Surrogate-model predictions

At the ML-r²SCAN+rVV10 level, Fm-3m ScS(100) on P21/c SrNb2O6(010) (remark: this method failed a lab check: work of separation) shows a separation work of 1.16 J m⁻². According to ML-r²SCAN+rVV10, P6422 TaSi2(0001) on P4/mmm CuAu(101) has a separation work of 3 J m⁻². According to ML-r²SCAN+rVV10, R-3c Ti2O3(11-20) on Fdd2 Y3Ge5(010) has a separation work of 1.3 J m⁻². According to ML-r²SCAN+rVV10, I4/mcm CoSn2(110) on I-42m V3S(110) has a separation work of 2.27 J m⁻². According to ML-r²SCAN+rVV10, Pm-3m LaMg (110)/P-3m1 Ni2In3 (10-10) has a separation work of 2.37 J m⁻². At the ML-r²SCAN+rVV10 level, P2_13 PdGa (110)/Pm-3n V3Sn (100) shows a separation work of 3.18 J m⁻². At the ML-r²SCAN+rVV10 level, P6/mmm NbAu2 (10-11)/I4/mcm Hf2Ge (211) shows a separation work of 3.64 J m⁻². At the ML-r²SCAN+rVV10 level, P-3m1 Ac2O3(0001) on C2/c Bi2Se3O10(100) shows a separation work of 1.27 J m⁻². According to ML-r²SCAN+rVV10, P63/mcm Zr5Ge3(10-10) on Pnma SrNbO3(100) has a separation work of 2.56 J m⁻². At the ML-r²SCAN+rVV10 level, P6_3/mcm Zr5Al3C (10-10)/Fm-3m VN (100) shows a separation work of 2.91 J m⁻². According to ML-r²SCAN+rVV10, the PtCoO2 (11−20)–Bi (0001) interface (remark: this method has passed no lab check, and failed one on pairs that react) has an ideal work of separation (W_sep) of 1.2 J m⁻². According to ML-r²SCAN+rVV10, Pnnm PtGe2 (010)/Fm-3m Yb (111) has a separation work of 2.42 J m⁻². According to ML-r²SCAN+rVV10, P4/nmm BiOF(001) on Fm-3m Cs2PbCl6(100) has a separation work of 0.18 J m⁻². At the ML-r²SCAN+rVV10 level, Pna2_1 BiInO3 (100)/Pm-3m SrTiO3 (100) shows a separation work of 1.32 J m⁻². At the ML-r²SCAN+rVV10 level, Fm-3m PbS (100)/P4/nmm AgLaOS (001) shows a separation work of 1.13 J m⁻². According to ML-r²SCAN+rVV10, P4/mmm TiAl (110)/Fm-3m ThSe (100) has a separation work of 1.54 J m⁻². At the ML-r²SCAN+rVV10 level, I4/m Ti5Te4 (100)/Pnma NiSi (111) shows a separation work of 1.26 J m⁻². According to ML-r²SCAN+rVV10, R3m NiS (02-21)/Pbam Ca2SnO4 (010) (remark: this method failed a lab check: work of separation) has a separation work of 0.89 J m⁻². At the ML-r²SCAN+rVV10 level, R-3m Al4C3(0001) on Fm-3m NaBr(100) shows a separation work of 0.33 J m⁻². At the ML-r²SCAN+rVV10 level, P213 CoSi(100) on P4/mmm CuAu(001) shows a separation work of 3.36 J m⁻². At the ML-r²SCAN+rVV10 level, Fm-3m ScS (100)/Pa-3 PdSb2 (110) shows a separation work of 1.28 J m⁻². At the ML-r²SCAN+rVV10 level, Pm-3m ScAl3 (110)/Imma MgB7 (010) (remark: this method failed a lab check: work of separation) shows a separation work of 2.8 J m⁻². According to ML-r²SCAN+rVV10, Ibam SiSe2 (110)/I4/mcm AgAuF4 (100) has a separation work of 0.34 J m⁻². At the ML-r²SCAN+rVV10 level, Pm-3m LaPd3 (100)/P-6m2 MoC (10-10) shows a separation work of 4.03 J m⁻². At the ML-r²SCAN+rVV10 level, R-3m B6As(10-11) on F-43m GaN(110) shows a separation work of 3.19 J m⁻². According to ML-r²SCAN+rVV10, Pm-3m HoRh (110)/P4/mmm FePd (101) has a separation work of 3.05 J m⁻². According to ML-r²SCAN+rVV10, Fm-3m Au(110) on P4/mbm V3B2(110) has a separation work of 4.35 J m⁻². According to ML-r²SCAN+rVV10, Fm-3m DyH2(110) on Fm-3m NiSi2(111) has a separation work of 1.81 J m⁻². According to ML-r²SCAN+rVV10, P-6m2 WN (0001)/I4/mcm CoSn2 (100) has a separation work of 2.8 J m⁻². At the ML-r²SCAN+rVV10 level, Im-3m W (110)/P2_1/m PbTi3O7 (100) (remark: this method failed a lab check: work of separation) shows a separation work of 1.02 J m⁻². According to ML-r²SCAN+rVV10, P4/nmm HfSiS (001)/Pm-3m PrCd (110) has a separation work of 1.21 J m⁻². According to ML-r²SCAN+rVV10, Pm-3m CuAu3 (111)/P6_3/mmc PdTe (0001) has a separation work of 1.92 J m⁻².